Learned estimates of DFT results for known or invented materials:

Calculations on single-layer HfS2 contacted by Bi(01-12) with ML-r²SCAN+rVV10 yield an unrelaxed W_sep of 0.3 J m-2. With ML-DFT (r2SCAN), we obtain for a-Ga12Ge25Te63 (remark: a learned potential made the glass) a static dielectric constant ε_0 of 23. With ML-r²SCAN+rVV10, we obtain for BaZnO2(01-12) with a K2Se(110) overlayer (remark: this method failed a lab check) an ideal work of separation (W_sep) of 0.8 J m-2. With ML-r²SCAN+U, we obtain for Na5Cr(NO4)2F2 (space group P-3) an effective mass of holes of 30 mₑ.